Neural-network predictions for materials that may not exist (not simulated directly):

Calculations on Tl$_{4}$BAsS$_{5}$ in R$\bar{3}$m with ML-r2SCAN yield an elastic constant C$_{12}$ of 17 GPa.
Calculations on RhAg$_{16}$Ca$_{3}$ in P4/nmm with ML-r2SCAN yield an elastic constant C$_{12}$ of 61 GPa.